Estimates, from a fitted model

For each compound: ML-estimated bandgap [electron volts]; ML-estimated zero-frequency dielectric constant
NF5, 7.14 2.96
In0.08Ga0.92P, 2.24 11.3
Cu1.85Mn0.0066Zn0.6534Cd0.44SnS4.1, 1.42 11.0
AgRhGeTe4, 0.22 20.3
Zr0.85Ti0.15S3 [P21/m], 1.73 10.9
In2SiTe3, 0.71 24.9
Sb0.6Bi0.4TeI, 0.70 47.0
Sr5Sc2Ta2As2O18, 4.46 17.7
Rb2SnBr5.4Cl0.6, 2.80 8.1
Na6Cd3SnGe4S15, 2.71 10.2
ZrAs2Se6 [#146], 1.20 26.0
Pr2Be7GeAs2P6, 0.60 18.8
K2Rb0.25Cs0.75LaBr6, 5.10 6.7
KSbS2O7 [Cmcm], 4.65 12.0
K2VLiSe4, 1.69 9.1
EuIr4In1.8Cd0.2Ge4 [#121], 0.27 30.8
CsCd2Cl5, 4.81 8.8
KGeGaTe4, 1.11 11.0
Mg3Mo2SeO10, 3.99 7.3
Ce0.0015Lu0.9985InO3, 3.69 12.0
Ga1.94Y0.06O3, 5.07 12.4
BiSbS3, 1.32 82
CdTeO4 (cadmium tellurate), 3.07 10.6
Cu6Se5BrN, 1.25 11.6
Mg0.57Cu0.43O, 1.74 11.4
N0.95Zr0.05, 6.10 4.28
Ti0.2Zr0.8F4, 6.30 10.1
K4Hf3S14, 2.61 9.9
Na3LuBi2O6 [#14], 2.72 18.9
Sn0.61Al0.39O2, 4.37 11.3
Na2Mg3(GeSe4)2, 2.51 9.9
Ce0.25C0.75N, 3.00 8.4